Pnma LaInO3(001) on C2/c Ba2ZnO3(010)
functional: ML-r²SCAN+rVV10 with HSE06 band edges
valence offset (film less substrate): -1.25 eV

a-Ta-Ba-Zr-O (cation ratio Ta:Ba:Zr = 64:22:14)
functional: ML-r²SCAN
remark: a learned potential made the glass
static dielectric constant: 17.5

a-Si0.473N0.527:H (9 at.% H, density 2.984 g/cm³)
functional: ML-r²SCAN+rVV10
remark: a learned potential made the glass
formation energy: -0.87 eV/atom

FeCu2WSeO8 (space group P-1)
functional: ML-r²SCAN+U
predicted band gap: 1.09 eV

tetragonal Ag1 Mn3 Se4 (space group No. 121)
functional: ML-HSE
formation energy: -0.76 eV/atom

tetragonal Ba2 In1 O1 Sr1 (space group No. 123)
functional: ML-r²SCAN+rVV10
shear modulus: 22.6 GPa

Pd6ZnSb2 (space group C2/m)
functional: ML-r²SCAN
plasma frequency: 5.11 eV

orthorhombic PbBeF4 (lead fluoroberyllate) (space group No. 62), missing F atom
functional: ML-HSE
remark: further charges may be stable
transition level above valence band (+1/0): 5.14 eV

trigonal Ca1 I1 P1 Sr1 (space group No. 156)
functional: ML-HSE
predicted band gap: 2.82 eV

In4Al2S9 (space group Cmc21)
functional: ML-r²SCAN and r²SCAN+rVV10
electronic permittivity: 5.83

rhombohedral Ag6 F8 Zn1 (space group No. 148)
functional: ML-r²SCAN
electronic permittivity: 3.76

BiV on amorphous Al2O3
functional: ML-r²SCAN
remark: a learned potential made the glass
unrelaxed work of separation: 0.17 J/m²

amorphous germanium-arsenic-selenium (25 at.% Ge, 33 at.% As and 42 at.% Se)
functional: ML-r²SCAN+D3
remark: a learned potential made the glass
formation energy: -0.05 eV/atom

rhombohedral B9 Ba1 Na1 O15 (space group No. 161)
functional: ML-r²SCAN and HSE06
static dielectric constant: 4.89

Tm(10-10) [P6_3/mmc]/Ca3V2O8(100) [C2/m] Schottky contact
functional: ML-r²SCAN+rVV10 with HSE06 band edges
remark: this method failed a lab check; 4f levels left out
electron barrier: 0.49 eV

orthorhombic C1 In2 Ni1 O6 (space group No. 39)
functional: ML-r²SCAN
remark: without LO-TO splitting
highest zone-center phonon: 1324 cm-1

cubic Ag4 Cd1 Pm1 (1 1 0) (space group No. 216)
functional: ML-r²SCAN
work function: 4.03 eV

trigonal Al2 B2 Si1 (0001) (space group No. 156)
functional: ML-r²SCAN
work function: 4.53 eV

hexagonal LaSi2 (lanthanum disilicide) (space group No. 191)
functional: ML-r²SCAN
mean linear thermal expansion at 300 K: 17.0 ppm/K

trigonal Ac4 C1 I1 Ir1 Te1 (space group No. 156)
functional: ML-GGA-PBEsol
bulk modulus: 48.6 GPa

β-Al1.25In0.5Ga0.25O3/β-Al0.75In0.25GaO3 on β-Al0.5Ga1.5O3(010)
functional: an ML model of a dielectric-dependent hybrid+SOC
remark: this method failed a lab check
hole barrier from the first layer into the second: -0.14 eV

hexagonal Al1 Be2 N1 O2 (space group No. 186)
functional: ML-HSE
electronic permittivity: 3.42

a-Al42.4Mg1.3O38.8N17.4
functional: ML-r²SCAN+rVV10
remark: a learned potential made the glass
density: 3.09 g/cm³

Co2FeAl(110) [Fm-3m]/Gd2Ti2O7(110) [Fd-3m] Schottky contact
functional: ML-r²SCAN+rVV10 with HSE06 band edges
remark: this method failed a lab check; 4f levels left out
electron barrier: 0.90 eV

amorphous Sb31Ge15Si8Se46
functional: ML-HSE
remark: a learned potential made the glass
predicted gap without tail states: 1.68 eV

CrPS4 homobilayer
functional: ML-r²SCAN+rVV10
remark: this method failed a lab check
work of separation: 0.254 J/m²

RhGe–GaP(100) interface
functional: ML-r²SCAN
interface energy: 1.01 J/m²

monoclinic GeS2 (germanium(IV) sulfide) (space group No. 14), F atom occupying a S lattice site
functional: ML-HSE
remark: further charges may be stable
transition level above valence band (+1/0): 1.82 eV

La4BrCl3 (space group Pm)
functional: ML-HSE
predicted band gap: 0.00 eV

amorphous Ni82B10Ca8 oxynitride with 40% N
functional: ML-r²SCAN+rVV10
remark: a learned potential made the glass
density: 5.08 g/cm³

hexagonal P2 Pd1 Ti2 (space group No. 194)
functional: ML-r²SCAN
plasma frequency: 2.19 eV

trigonal Ce1 Cu2 Mg1 Si2 (space group No. 164)
functional: ML-r²SCAN
bulk modulus: 93 GPa